Estimated by a model fitted to DFT

Task: estimate the estimated HSE06 result for Pd on Si's site next to interstitial Fe in diamond cubic Si (space group Fd-3m) (remark: shallow levels aren't counted).
Answer: transition level ε(+/0) measured from the VBM 0.46 eV

Task: estimate the estimated HSE06 result for Sn on Si's site next to a vacancy of Si in α-quartz SiO2 (space group P3221).
Answer: complex binding energy (positive if bound) for neutral pair from neutral constituents 1.53 eV

Q: What does ML-estimated HSE06 give for a complex of a Mn interstitial and a C vacancy in 4H-SiC (remark: shallow levels aren't counted)?
A: The transition level ε(3+/2+) measured from the VBM is 0.36 eV.

Q: What does ML-estimated r2SCAN give for interstitial Ba diffusion in bixbyite Y2O3 (space group Ia-3, cubic) (doubly positive)?
A: The migration barrier is 1.82 eV.

Task: estimate the ML-estimated HSE06 result for a complex of a Ga atom occupying a W lattice site and a Cl atom occupying a Se lattice site in 2H-WSe2 (space group P63/mmc, hexagonal) (remark: shallow levels aren't counted).
Answer: transition level ε(0/-) measured down from the CBM 1.31 eV

Task: estimate the ML-r2SCAN result for interstitial W diffusion in zircon-type HfSiO4 (space group I41/amd, tetragonal) (singly positive).
Answer: migration barrier 1.06 eV

Q: What does ML-HSE06 give for a complex of a Si atom occupying a Ti lattice site and a Cl atom occupying an O lattice site in anatase TiO2 (space group I41/amd, tetragonal)?
A: The complex binding energy (positive if bound) for (Cl(O)–Si(Ti))^{••••••••} formed from Cl(O)^{•••••••} + Si(Ti)^{•} is 0.7 eV.

Task: estimate the ML-estimated HSE06 result for Ga on In's site next to Hf on In's site in zinc-blende InP (space group F-43m).
Answer: complex binding energy (positive if bound) for neutral pair from neutral constituents -0.01 eV

Task: estimate the estimated r2SCAN result for Te migration by the vacancy mechanism in ZrSiO4 (space group I41/amd) (zircon-type, on O's site, paired with a vacancy of O, charge 0).
Answer: migration barrier 4.25 eV

Q: What does surrogate HSE06 give for a complex of an O atom occupying a N lattice site and a Hf atom occupying a Ga lattice site in hexagonal GaN (remark: shallow levels aren't counted)?
A: The transition level ε(2+/0) measured from the VBM is 3.06 eV.

Q: What does surrogate HSE06 give for a complex of a vanadium interstitial and a Be interstitial in rhombohedral perovskite LaAlO3?
A: The complex binding energy (positive if bound) for Fermi level at the valence band maximum is -0.92 eV.

Task: estimate the ML-predicted HSE06 result for Si on Ge's site next to Te on Ge's site in diamond-cubic Ge (space group Fd-3m).
Answer: complex binding energy (positive if bound) for (Si(Ge)–Te(Ge))^{••} formed from Si(Ge)^{×} + Te(Ge)^{••} -0.08 eV

Task: estimate the surrogate HSE06 result for a complex of a Be interstitial and an O vacancy in ferroelectric orthorhombic HfO2 (remark: shallow levels aren't counted).
Answer: transition level ε(4+/2+) measured from the VBM 2.95 eV

Task: estimate the ML-estimated r2SCAN result for Fe migration by the vacancy mechanism in Al2O3 (space group C2/m) (θ-phase, on Al's site, paired with a vacancy of Al, charge -4).
Answer: migration barrier 2.43 eV

Q: What does ML-r2SCAN give for interstitial vanadium diffusion in zinc-blende BAs (space group F-43m, cubic) (doubly positive)?
A: The migration barrier is 2.75 eV.

Q: What does ML-predicted HSE06 give for Zr on Sn's site next to interstitial H in alpha-SnO (space group P4/nmm)?
A: The complex binding energy (positive if bound) for neutral pair from neutral constituents is 0.14 eV.

Q: What does estimated HSE06 give for a complex of a Te atom occupying an O lattice site and a Be atom occupying a Ga lattice site in InGaZnO4 (space group P2/m, monoclinic) (alloy with ordered site occupancy)?
A: The complex binding energy (positive if bound) for neutral pair from neutral constituents is 1.74 eV.

Task: estimate the ML-r2SCAN result for Sr migration by the interstitial mechanism in CaF2 (space group Fm-3m) (fluorite-type, charge +2).
Answer: migration barrier 1.82 eV

Q: What does ML-predicted HSE06 give for a complex of a Ta atom occupying a La lattice site and a Sr atom occupying a La lattice site in hexagonal La2O3?
A: The complex binding energy (positive if bound) for (Sr(La)–Ta(La))^{×} formed from Sr(La)′ + Ta(La)^{•} is 0.32 eV.

Task: estimate the estimated HSE06 result for a complex of a C atom occupying a N lattice site and an Ag atom occupying an Al lattice site in wurtzite AlN (space group P63mc, hexagonal) (remark: shallow levels aren't counted).
Answer: transition level ε(2-/3-) measured from the VBM 3.9 eV

Q: What does surrogate r2SCAN give for interstitial Ge diffusion in garnet Y3Al5O12 (space group Ia-3d, cubic) (doubly negative)?
A: The migration barrier is 0.82 eV.

Q: What does surrogate HSE06 give for a complex of a C interstitial and an Y atom occupying a Be lattice site in wurtzite BeO (space group P63mc, hexagonal)?
A: The complex binding energy (positive if bound) for (Y(Be)–C(i))^{•} formed from Y(Be)^{•} + C(i)^{×} is 0.86 eV.

Q: What does ML-HSE06 give for a complex of a Mg atom occupying a Ti lattice site and a C atom occupying a Sr lattice site in tetragonal SrTiO3?
A: The complex binding energy (positive if bound) for (C(Sr)–Mg(Ti))^{×} formed from C(Sr)^{••} + Mg(Ti)′′ is 0.64 eV.

Task: estimate the ML-HSE06 result for a complex of the Zr self-interstitial and a Sr atom occupying a Zr lattice site in baddeleyite (ZrO2) (remark: shallow levels aren't counted).
Answer: transition level ε(+/0) measured from the VBM 3.82 eV

Task: estimate the ML-predicted r2SCAN result for interstitial Au diffusion in orthorhombic YF3 (space group Pnma, orthorhombic) (singly negative).
Answer: migration barrier 1 eV

Q: What does ML-predicted HSE06 give for a complex of a Se atom occupying an O lattice site and a Ca atom occupying an In lattice site in cubic In2O3?
A: The complex binding energy (positive if bound) for (Ca(In)–Se(O))^{•••} formed from Ca(In)′ + Se(O)^{••••} is 2.3 eV.

Q: What does ML-HSE06 give for a complex of a N vacancy and a Ta atom occupying a B lattice site in hexagonal BN (remark: shallow levels aren't counted)?
A: The transition level ε(2+/+) measured from the VBM is 1.17 eV.

Task: estimate the estimated HSE06 result for a complex of a Co interstitial and a C atom occupying an O lattice site in beta-Ga2O3 (space group C2/m, monoclinic).
Answer: complex binding energy (positive if bound) for (C(O)–Co(i))^{••••••} formed from C(O)^{••••} + Co(i)^{••} -2.16 eV

Task: estimate the ML-estimated r2SCAN result for interstitial Ta diffusion in β-Si3N4 (space group P63/m, hexagonal) (triply positive).
Answer: migration barrier 0.93 eV

Q: What does surrogate HSE06 give for a complex of a Ni interstitial and a Zr atom occupying a Ce lattice site in fluorite CeO2 (remark: shallow levels aren't counted)?
A: The transition level ε(3+/2+) measured from the VBM is 0.95 eV.

Q: What does ML-estimated HSE06 give for a complex of a Ta atom occupying a Zn lattice site and a N atom occupying a S lattice site in zinc-blende ZnS?
A: The complex binding energy (positive if bound) for (N(S)–Ta(Zn))^{×} formed from N(S)′ + Ta(Zn)^{•} is 0.93 eV.

Task: estimate the ML-HSE06 result for Be on Ga's site next to interstitial K in zinc-blende GaAs (space group F-43m).
Answer: complex binding energy (positive if bound) for (Be(Ga)–K(i))^{×} formed from Be(Ga)′ + K(i)^{•} 0.37 eV